crystal & functional & remark & formation energy [eV/atom] \\
\hline
amorphous Ge30Ga13S57 & ML-r2SCAN+D3 & a learned potential made the glass & -0.37 \\
amorphous Ta41Si42Mg17 oxide & ML-r²SCAN & a learned potential made the glass & -2.94 \\